1. (411)-oriented Sr2AlVO5 surface [Ima2, #46], from the bulk band edges: ML-DFT-r2SCAN ionisation energy 3.7 eV